Estimates, from a fitted model

# ML-estimated incompressibility [GPa]; ML-estimated thermal conductivity [W/(m K)]
GdNi4P12: 140 7.4
CaFe4O12: 68 4.05
Dy5Be6Na2CsO15: 110 1.99
Nd2BaO4: 100 1.71
Ta0.97Nb0.03B1.92: 330 73
CdBe2Te3: 54 4.51
tetragonal Si2Ho2Mg [P4/mbm]: 80 17.0
Ag3Sb2Au: 74 12.3
GdAl1.98Ga0.02: 80 15.1
Bi2Zn2Yb: 46 1.92
ZrMgSrO4: 140 3.15
PrAgSn: 66 2.12
Re0.84Fe0.16: 360 25.6
Zn0.95Ca0.05O [R-3m]: 140 10.0
Ni3TbP: 140 12.4
Fe0.59Mn0.41: 120 15.2
CeCr4Al8: 110 5.7
Zr0.2Hf0.8: 100 22.6
TiSiS: 140 18.8
Co4InLiO8: 180 6.0
Nb1.1Cr1.9: 230 29.2
Ga2Cd3Si6Te18: 30 0.73
NdP2: 76 2.46
SbS0.15O1.85: 34 1.52
K0.997Ag0.003GaSiO4: 56 2.82
MoAlBa2O6: 170 4.21
Ni0.31Mn0.69: 100 19.4
SnTa2C: 200 30.8
Mn2Sr: 45 3.36
RbCOAs: 16 1.59
Ti0.7Pt0.3FO: 120 3.14
NaZrFe2H6ClO2: 41 1.69